| formula | functional | remark | Schottky barrier to the conduction band [eV] |
|---|---|---|---|
| WSe2 monolayer/NiTe2 | ML-r²SCAN+rVV10 with HSE06 band edges | this method failed a lab check | 1.06 |
| WSSe monolayer (Se side down)/Co (0001) | ML-r²SCAN+rVV10 with HSE06 band edges | this method failed a lab check | 0.87 |
| monolayer Bi2Te3 on AuAl2(111) | ML-r²SCAN+rVV10 with HSE06 band edges | this method failed a lab check | -0.87 |
| MoSi2N4 monolayer/As (01-12) | ML-r²SCAN+rVV10 with HSE06 band edges | this method failed a lab check | 0.78 |
| monolayer ZrSe2 on Co(0001) | ML-r²SCAN+rVV10 with HSE06 band edges | this method failed a lab check | 0.27 |
| monolayer Bi2Te3 on ZrC(100) | ML-r²SCAN+rVV10 with HSE06 band edges | this method failed a lab check | -0.75 |
| ZrNCl monolayer/Sn (101) | ML-r²SCAN+rVV10 with HSE06 band edges | this method failed a lab check | 0.18 |
| BiOCl monolayer/NiTe2 | ML-r²SCAN+rVV10 with HSE06 band edges | this method failed a lab check | -0.01 |
| BiOI monolayer/NiSi2 (111) | ML-r²SCAN+rVV10 with HSE06 band edges | this method failed a lab check | -0.25 |
| monolayer ZrNCl on Ta(111) | ML-r²SCAN+rVV10 with HSE06 band edges | this method failed a lab check | -0.14 |
| antimonene monolayer/Re (0001) | ML-r²SCAN+rVV10 with HSE06 band edges | this method failed a lab check | 0.76 |
| monolayer BiOI on WSi2(110) | ML-r²SCAN+rVV10 with HSE06 band edges | this method failed a lab check | -0.58 |